ML-r²SCAN+rVV10 predicts that bilayer CrAgP2S6 (remark: this method failed a lab check) has an interlayer separation energy of 0.25 J/m².
ML-r²SCAN+U predicts that Ca3CoO12Ti4 (Pm) has a formation energy per atom of -3.2 eV atom⁻¹.
ML-r²SCAN predicts that Ag2CdLuPt2Zr10 (Fm-3m) has a ħω_p of 2.3 eV.
ML-HSE06 with spin–orbit coupling gives the interface of ZnO with Mg0.25Cd0.125Zn0.625O on MgO(10−10) (remark: this method failed a lab check) a valence band offset ΔEv (positive if lower in Mg0.25Cd0.125Zn0.625O) of 0.2 eV.